Surrogate-model predictions

Within ML-HSE06 hybrid DFT, the Sn(Si)-Be(i) associate in β-Si3N4 (remark: shallow levels aren't counted) is found to have an E(0/−2) - E_VBM of 4.83 eV.
Within surrogate HSE06 hybrid DFT, Lu on Zr's site next to interstitial H in monoclinic ZrO2 (P21/c) (remark: shallow levels aren't counted) is found to have an E(+1/0) - E_VBM of 0.33 eV.
The B(Hf)-Re(Hf) associate in monoclinic HfO2 (P2_1/c, No. 14) was studied in ML-predicted HSE06 hybrid DFT (remark: shallow levels aren't counted), where its E(−2/−3) - E_VBM equals 5.2 eV.
The Ti(Ga)-Cl(i) associate in β-Ga2O3 was studied in surrogate HSE06 hybrid DFT (remark: shallow levels aren't counted), where its E(0/−1) - E_VBM equals 4.07 eV.
Within ML-estimated HSE06 hybrid DFT, Ga on As's site next to Hf on Ga's site in zinc-blende GaAs (F-43m) (remark: shallow levels aren't counted) is found to have an E(0/−1) - E_VBM of 0.42 eV.
Within ML-estimated HSE06 hybrid DFT, the Mg(Ga)-Sn(Ga) associate in InGaZnO4 (P2/m, No. 10) (ordered alloy phase) (remark: shallow levels aren't counted) is found to have an E(+1/0) - E_VBM of 0.07 eV.
The N(Si)-H(i) associate in zincblende SiGe (F-43m, No. 216) (ordered alloy phase) was studied in ML-HSE06 hybrid DFT (remark: shallow levels aren't counted), where its E(0/−1) - E_VBM equals 1.04 eV.
Within surrogate HSE06 hybrid DFT, the As(O)-La(Zn) associate in wurtzite ZnO (remark: shallow levels aren't counted) is found to have an E(+1/0) - E_VBM of 1.16 eV.
Within ML-predicted HSE06 hybrid DFT, the O(N)-Re(B) associate in c-BN (remark: shallow levels aren't counted) is found to have an E(+1/0) - E_VBM of 3.77 eV.
Fe on In's site next to P on In's site in zinc-blende InP (F-43m) was studied in ML-HSE06 hybrid DFT (remark: shallow levels aren't counted), where its E(+1/0) - E_VBM equals 1.23 eV.
Fe on Sn's site next to interstitial K in rutile SnO2 (P42/mnm) was studied in ML-predicted HSE06 hybrid DFT (remark: shallow levels aren't counted), where its E(+2/+1) - E_VBM equals 0.56 eV.
Within ML-predicted HSE06 hybrid DFT, the In(Zn)-Zr(Zn) associate in zincblende ZnTe (remark: shallow levels aren't counted) is found to have an E(+3/+1) - E_VBM of 0.96 eV.
Mg on Si's site next to Se on N's site in Si2N2O (Cmc21) was studied in surrogate HSE06 hybrid DFT (remark: shallow levels aren't counted), where its E(0/−1) - E_VBM equals 1.58 eV.
Within estimated HSE06 hybrid DFT, the C(Se)-Ni(i) associate in zincblende ZnSe (remark: shallow levels aren't counted) is found to have an E(+1/0) - E_VBM of 0.22 eV.
Within ML-estimated HSE06 hybrid DFT, the C(O)-Y(La) associate in rhombohedral perovskite LaAlO3 (remark: shallow levels aren't counted) is found to have an E(+6/+4) - E_VBM of 1.86 eV.
Within ML-predicted HSE06 hybrid DFT, the Ge(C)-Pt(C) associate in diamond (C) (remark: shallow levels aren't counted) is found to have an E(+2/+1) - E_VBM of 0.49 eV.